Surrogate-model predictions

estimated r2SCAN+rVV10 predicts that ZnAl₂Te₄(100) [I-4] covered by NbRuSb(100) [F-43m] has an interfacial work of separation of 1.2 J/m^2. estimated r2SCAN+rVV10 gives P-3m1 Sb2Te(0001) on P63/mmc Co(0001) an interfacial work of separation of 1.6 J/m^2. estimated r2SCAN+rVV10 predicts that Ba₃SnO(111) [Pm-3m] covered by Cd(0001) [P6₃/mmc] has an interfacial work of separation of 1.3 J/m^2. estimated r2SCAN+rVV10 gives YNiBi(110) [F-43m] covered by Mo₃B₂(100) [P4/mbm] (remark: this method failed a lab check: work of separation) an interfacial work of separation of 3 J/m^2. estimated r2SCAN+rVV10 predicts that Im-3m Nb(100) on Fm-3m ThN(100) has an interfacial work of separation of 2.8 J/m^2. estimated r2SCAN+rVV10 gives Pnma NiGe(001) on F-43m GaP(110) (remark: this method failed a lab check: work of separation) an interfacial work of separation of 1.2 J/m^2. estimated r2SCAN+rVV10 gives V₂Se₉(110) [C2/c] covered by Ta₂N(10-10) [P-31m] (remark: this method failed a lab check: work of separation) an interfacial work of separation of 2.9 J/m^2. estimated r2SCAN+rVV10 predicts that Sb₂Te₃(0001) [R-3m] covered by SiTe₂(0001) [P-3m1] (remark: this method failed a lab check: work of separation) has an interfacial work of separation of 0.3 J/m^2.